# Output of a DFT surrogate for materials that may not exist (not calculations)

crystal  symmetry  theory  optical reflectivity R at 550 nm [%]
TiSc₅Nb₂  I4/mmm, tetragonal  ML-DFT (r2SCAN)  51.3
Ce₄CuNi₇Ge₈  I4̄, tetragonal  ML-DFT (r2SCAN)  45.9
MoNi₃Rh₃  P6₃/m, hexagonal  ML-DFT (r2SCAN)  69.2
Ni3Si  Fm-3m  ML-DFT (r2SCAN)  52.0
Pu₆VBi₃N₇  Ccce, orthorhombic  ML-DFT (r2SCAN)  39.2
In3Se8  R-3  ML-DFT (r2SCAN)  32.6
YMn₄Fe₂Co₆P₁₀  Pm, monoclinic  ML-DFT (r2SCAN)  48.8
Zr₃BiPPd₅Au₄  I4̄2m, tetragonal  ML-DFT (r2SCAN)  50.3
LaPt₆Bi  P4/mmm, tetragonal  ML-DFT (r2SCAN)  56.7
La₂RhIrP₂O₂  P4̄m2, tetragonal  ML-DFT (r2SCAN)  33.0
Zr2PtPd  Amm2  ML-DFT (r2SCAN)  50.7
Ba₃Co₄Sn₁₆  I4/mmm, tetragonal  ML-DFT (r2SCAN)  58.4